Estimated by a model fitted to DFT

hexagonal VB2(10-11) with a tetragonal Co2B(110) overlayer
functional: estimated r²SCAN+rVV10
work of separation: 4.5 J/m²